Estimated by a model fitted to DFT

I4/mcm Fe2B(101) on R-3m MgCN2(01-12) by ML-estimated r2SCAN+rVV10 (remark: this method failed a lab check: work of separation) -> interfacial work of separation 0.91 J/m^2
P4/mmm CoPt(001) on Im-3m W(100) by ML-estimated r2SCAN+rVV10 -> interfacial work of separation 5.28 J/m^2
P63/mcm Sc5Ge3(10-10) on Fm-3m Ac(110) by ML-estimated r2SCAN+rVV10 -> interfacial work of separation 1.74 J/m^2
Pm-3n Mo3Ge(111) on P-3m1 La2O2S(0001) by ML-estimated r2SCAN+rVV10 (remark: this method failed a lab check: work of separation) -> interfacial work of separation 2.48 J/m^2
P4/nmm ThOS(001) on I-4 Cu2ZnSnSe4(100) by ML-estimated r2SCAN+rVV10 -> interfacial work of separation 0.56 J/m^2
P4/mmm MnAl(001) on P-3m1 AgScSe2(10-10) by ML-estimated r2SCAN+rVV10 (remark: this method failed a lab check: work of separation) -> interfacial work of separation 1.77 J/m^2
Pm-3m MgAu(110) on I4/mmm TiAl3(112) by ML-estimated r2SCAN+rVV10 -> interfacial work of separation 2.29 J/m^2
R-3m NaLuS2(0001) on F-43m GaAs(111)A by ML-estimated r2SCAN+rVV10 -> interfacial work of separation 0.62 J/m^2
Fm-3m Au(110) on P6/mmm SrAg5(0001) by ML-estimated r2SCAN+rVV10 -> interfacial work of separation 2.37 J/m^2
P4mm BaTiO3(110) on Pm-3m BaSnO3(110) by ML-estimated r2SCAN+rVV10 -> interfacial work of separation 3.1 J/m^2
Fm-3m Au(110) on Pm-3m ZrRu(110) by ML-estimated r2SCAN+rVV10 -> interfacial work of separation 3.36 J/m^2
F-43m GaN(100) on F-43m GaSb(100) by ML-estimated r2SCAN+rVV10 -> interfacial work of separation 3.02 J/m^2